Formula & Space group & Case & Theory & Remark & Result \\
\hline
Al$_{2}$Mg$_{2}$Te$_{2}$S$_{3}$ & No. 2 & - & ML-r²SCAN+rVV10 & without LO-TO splitting & highest zone-center phonon 511 cm⁻¹ \\
SrBa$_{5}$Te$_{6}$ & No. 12 & - & ML-HSE06 & - & electronic permittivity 5.29 \\
interface between ZrIr$_{2}$ and Ge (100) & - & - & ML-r²SCAN with HSE06 band edges & this method failed a lab check & electron barrier 0.43 eV \\
A15 Mo & - & isolated Ga solute atom & ML-r2SCAN & - & heat of solution from its element -0.40 eV \\
InAs & No. 216 & nickel dopant on an arsenic site & ML-HSE06 & further charges may be stable & transition level above valence band (0/-1) 0.25 eV \\
Ti$_{4}$CaS$_{8}$ & No. 12 & - & ML-r²SCAN+U & - & estimated band gap 0.00 eV \\
TaSe$_{2}$ contact to 1L SnS & - & - & ML-r²SCAN+rVV10 & - & unrelaxed work of separation 0.38 J/m² \\
non-crystalline S-Y-Si-Se (31 at.% Y, 16 at.% Si and 16 at.% Se, balance S) & - & - & ML-r²SCAN+rVV10 & a learned potential made the glass & density 4.22 g/cm³ \\
HfMn$_{2}$S$_{4}$ & No. 65 & - & ML-r²SCAN+rVV10 & - & estimated band gap 0.95 eV \\
SrLaCuSe3 & Cmcm & - & ML-r2SCAN & - & static dielectric constant 15.0 \\
Cu$_{4}$SbPS$_{2}$ & No. 10 & - & ML-r²SCAN+rVV10 & - & shear modulus 25.4 GPa \\
HfAg$_{3}$NaS$_{4}$ & No. 215 & - & ML-HSE06 & - & electronic permittivity 4.25 \\